# Approximate values from a learned model for real and hypothetical materials (not simulated directly)

- a-In₀.₇₅Sn₀.₁₆W₀.₀₉O₁.₇₁₅: ML-r²SCAN+rVV10 (remark: a learned potential made the glass) formation energy -1.84 eV/atom
- VOF3 in P-1, (001) surface, from the bulk band edges: ML-DFT-HSE06 ionization potential 11.15 eV
- Sc23TcSe24S24 in P1, (-111) surface: ML-r²SCAN+rVV10 ionization potential 5.60 eV
- Hf₃Ni₃As₄ in #220: ML-r²SCAN, quasi-harmonic to first order direction-averaged linear expansion coefficient αL(300 K) computed with the r2SCAN functional 10.6 ppm/°C
- Y₅Pd₄Al in #123: ML-DFT-r2SCAN ωp 4.69 eV
- InSb(111)A on Pr₂O₂Te(101): ML-r²SCAN+rVV10 with HSE06 band edges (remark: 4f levels left out) valence band offset Ev(InSb) − Ev(Pr₂O₂Te) 0.97 eV
- Cu₂AlBS₄ in #82, Eu-for-Cu substitution (EuCu), defect formation energy minimized over growth conditions: ML-r²SCAN with HSE06 band edges (remark: further charges may be stable) formation energy (EF = Eg/2) 3.32 eV
- La₃Sn₇/CdZnTe₂(001) stack: ML-DFT-r2SCAN interface energy per unit area -0.44 J m⁻²
- Cs₂Cu₃Se₄ in #72: ML-DFT-r2SCAN shear modulus μ 11.8 GPa
- a-Hf₀.₇₉Al₀.₁₅Zr₀.₀₆O₁.₉₂₅: ML-DFT-r2SCAN (remark: a learned potential made the glass) total dielectric constant (electronic + ionic) 18.1
- NdTe(100) on top of GeS₂(001): ML-r²SCAN+rVV10 (remark: this method failed a lab check) separation work 0.81 J m⁻²
- bilayer MnI2: ML-r²SCAN+rVV10 (remark: this method failed a lab check) interfacial work of separation 0.198 J m⁻²